{"compound": "Bi", "space_group": "R-3m", "system": "dilute Ti solute", "method": "ML-r2SCAN+rVV10", "heat of solution ΔH_sol from the pure element [eV]": 1.36}
{"compound": "Ta₂AlGaSn₂O₁₂", "space_group": "No. 15", "method": "ML-r2SCAN+rVV10", "effective mass of electrons [m_0]": 0.70}
{"compound": "MnCBr", "space_group": "No. 11", "method": "ML-r2SCAN+rVV10", "effective mass of electrons [m_0]": 0.99}
{"compound": "amorphous SiO2/HfO2 with an oxide layer of 75% Sm and 25% Y", "method": "ML-r2SCAN meta-GGA", "remark": "a learned potential made the glass; this method failed a lab check; the HfO2 is largely crystalline", "threshold voltage shift ΔVth [V]": -0.477}